Surrogate-model predictions

At the ML-estimated HSE06 level, the H interstitial paired with Mo at the In position (H(i)–Mo(In)) in zinc-blende InP shows an association energy for neutral pair from neutral constituents (positive = bound) of 1.14 eV.

According to ML-estimated HSE06, La at the Hf position paired with Ag at the Hf position (La(Hf)–Ag(Hf)) in HfO2 [Pca21, no. 29] has an association energy for neutral pair from neutral constituents (positive = bound) of 0.92 eV.

According to ML-HSE06, the Ni interstitial paired with Na at the Ti position (Ni(i)–Na(Ti)) in rutile TiO2 has an association energy for Na(Ti)^-3 + Ni(i)^0 → (Na(Ti)-Ni(i))^-3 (positive = bound) of 0.31 eV.

At the surrogate HSE06 level, Sn at the In position paired with Sb at the Ga position (Sn(In)–Sb(Ga)) in InGaZnO4 [P2/m, no. 10] (ordered alloy phase) shows an association energy for neutral pair from neutral constituents (positive = bound) of -0.61 eV.

At the estimated HSE06 level, P at the Ga position paired with Ca at the Ga position (P(Ga)–Ca(Ga)) in alpha-GaN shows an association energy for Ca(Ga)^-1 + P(Ga)^+2 → (Ca(Ga)-P(Ga))^+1 (positive = bound) of 1.31 eV.

According to surrogate HSE06, Te at the O position paired with Si at the Zr position (Te(O)–Si(Zr)) in HfZrO4 [Pc, no. 7] (ordered alloy phase) has an association energy for Si(Zr)^-2 + Te(O)^0 → (Si(Zr)-Te(O))^-2 (positive = bound) of 1.43 eV.

At the surrogate HSE06 level, Sn at the Ge position paired with Bi at the Ge position (Sn(Ge)–Bi(Ge)) in zinc-blende SiGe [F-43m, no. 216] (ordered alloy phase) shows an association energy for Bi(Ge)^+1 + Sn(Ge)^0 → (Bi(Ge)-Sn(Ge))^+1 (positive = bound) of -0.03 eV.

At the ML-HSE06 level, Si at the Sn position paired with Mg at the Sn position (Si(Sn)–Mg(Sn)) in rutile SnO2 [P42/mnm, no. 136] shows an association energy for Mg(Sn)^0 + Si(Sn)^0 → (Mg(Sn)-Si(Sn))^0 (positive = bound) of 0.93 eV.

At the surrogate HSE06 level, the Cl interstitial paired with Al at the Ce position (Cl(i)–Al(Ce)) in ceria (CeO2) shows an association energy for Al(Ce)^+1 + Cl(i)^+1 → (Al(Ce)-Cl(i))^+2 (positive = bound) of 1.62 eV.

At the ML-predicted HSE06 level, the Fe interstitial paired with W at the Mo position (Fe(i)–W(Mo)) in 2H-MoS2 shows an association energy for neutral pair from neutral constituents (positive = bound) of -0.05 eV.

At the ML-predicted HSE06 level, the Cu interstitial paired with Si at the La position (Cu(i)–Si(La)) in hexagonal La2O3 shows an association energy for Si(La)^+1 + Cu(i)^+3 → (Si(La)-Cu(i))^+4 (positive = bound) of 0.69 eV.

According to surrogate HSE06, Al on Ca's site next to Cl on F's site in CaF2 [Fm-3m] has an association energy for neutral pair from neutral constituents (positive = bound) of 0.88 eV.

According to ML-estimated HSE06, Si at the Ge position paired with Mn at the Ge position (Si(Ge)–Mn(Ge)) in quartz-type GeO2 has an association energy for neutral pair from neutral constituents (positive = bound) of 0.11 eV.

At the surrogate HSE06 level, an O vacancy paired with Se at the O position (V(O)–Se(O)) in ZrSiO4 [I41/amd, no. 141] shows an association energy for Se(O)^+2 + V(O)^+2 → (Se(O)-V(O))^+4 (positive = bound) of -0.4 eV.

According to surrogate HSE06, Zn at the Si position paired with Hf at the Si position (Zn(Si)–Hf(Si)) in quartz (SiO2) [P3221, no. 154] has an association energy for neutral pair from neutral constituents (positive = bound) of 1.03 eV.

According to ML-estimated HSE06, Mg at the Si position paired with Cd at the Si position (Mg(Si)–Cd(Si)) in hafnon (HfSiO4) has an association energy for Cd(Si)^-1 + Mg(Si)^-1 → (Cd(Si)-Mg(Si))^-2 (positive = bound) of 0.44 eV.